Machine-learning estimates, not calculations

{"compound": "corundum (Al2O3)", "system": "Li–Na defect pair (Li_Al–Na_Al)", "method": "ML-estimated HSE06", "binding energy (positive if they attract) (Li_Al(+1) + Na_Al(+1) → Li_Al–Na_Al(+2)) [eV]": 1.29}
{"compound": "alpha-quartz SiO2", "space_group": "P3221", "system": "Al on Si's site next to Se on O's site", "method": "estimated HSE06", "binding energy (positive if they attract) (Al_Si(0) + Se_O(+1) → Al_Si–Se_O(+1)) [eV]": 2.56}
{"compound": "bixbyite In2O3", "space_group": "Ia-3", "system": "Mo on In's site next to Na on In's site", "method": "ML-HSE06", "binding energy (positive if they attract) (Mo_In(+3) + Na_In(-2) → Mo_In–Na_In(+1)) [eV]": 2.59}
{"compound": "beta-Si3N4", "system": "Hf–In defect pair (Hf_Si–In_Si)", "method": "ML-estimated HSE06", "binding energy (positive if they attract) (Hf_Si(0) + In_Si(+1) → Hf_Si–In_Si(+1)) [eV]": 0.14}
{"compound": "monoclinic HfO2", "space_group": "P21/c", "system": "Fe on Hf's site next to interstitial N", "method": "ML-HSE06", "binding energy (positive if they attract) (Fe_Hf(-1) + N_i(+1) → Fe_Hf–N_i(0)) [eV]": 1.08}
{"compound": "4H-SiC", "space_group": "P6_3mc", "system": "Ag–B defect pair (Ag_C–B_C)", "method": "estimated HSE06", "binding energy (positive if they attract) (Ag_C(+1) + B_C(0) → Ag_C–B_C(+1)) [eV]": 1.53}
{"compound": "wurtzite GaN", "space_group": "P63mc", "system": "Y on Ga's site next to interstitial C", "method": "ML-HSE06", "binding energy (positive if they attract) (Fermi level at the conduction band's bottom) [eV]": 0.53}
{"compound": "hexagonal La2O3", "space_group": "P-3m1", "system": "C–Ni defect pair (C_La–Ni_i)", "method": "ML-predicted HSE06", "binding energy (positive if they attract) (C_La(-4) + Ni_i(0) → C_La–Ni_i(-4)) [eV]": 2.22}
{"compound": "β-Ga2O3", "space_group": "C2/m", "system": "I on O's site next to interstitial K", "method": "ML-predicted HSE06", "binding energy (positive if they attract) (Fermi level at mid-gap) [eV]": -0.31}
{"compound": "zinc-blende Si0.5Ge0.5", "system": "Mg–Se defect pair (Mg_Si–Se_Si), ordered alloy", "method": "ML-predicted HSE06", "binding energy (positive if they attract) (Mg_Si(-2) + Se_Si(+2) → Mg_Si–Se_Si(0)) [eV]": 1.22}